Surrogate-model predictions

Pm-3m ThRh3(110) on P63/mcm Zr5Al3C(10-10) by ML-estimated r2SCAN+rVV10 → work of separation 4.78 J/m²
Ru(0001) on YF3(111) (β-YF3 structure) by ML-estimated r2SCAN+rVV10 (remark: this method failed a lab check: a work of adhesion's change between two substrates) → work of separation 0.71 J/m²
P4/mbm Hf3Si2(110) on P63mc Ru7B3(10-10) by ML-estimated r2SCAN+rVV10 → work of separation 5.69 J/m²
P42/mnm Ti2N(110) on a Pnma NiGe(001) substrate by ML-estimated r2SCAN+rVV10 → work of separation 4.18 J/m²
Fm-3m PbSe(100) on Pm-3m BaZrO3(110) by ML-estimated r2SCAN+rVV10 → work of separation 0.86 J/m²
Fd-3m HfMo2(111) on a Pm-3m YZn(100) substrate by ML-estimated r2SCAN+rVV10 → work of separation 3.81 J/m²
Im-3m W(111) on a P63/mmc Ti3AlC2(0001) substrate by ML-estimated r2SCAN+rVV10 → work of separation 4.22 J/m²
Pm-3n Mo3Si(110) on an Aea2 Si2CN4(100) substrate by ML-estimated r2SCAN+rVV10 (remark: this method failed a lab check: work of separation) → work of separation 2.41 J/m²
C2/c Ta2O5(100) on a P3221 SiO2(10-11) substrate by ML-estimated r2SCAN+rVV10 → work of separation 2.06 J/m²
I4/mmm NbGa3(112) on a Fm-3m TmN(100) substrate by ML-estimated r2SCAN+rVV10 (remark: this method failed a lab check: work of separation) → work of separation 1.67 J/m²
I-42d CuGaSe2(101) on an I4/mmm Sr4P2O(110) substrate by ML-estimated r2SCAN+rVV10 → work of separation 0.92 J/m²
Fd-3m NdPt2(100) on a Pnma YScO3(100) substrate by ML-estimated r2SCAN+rVV10 (remark: this method failed a lab check: work of separation) → work of separation 1.83 J/m²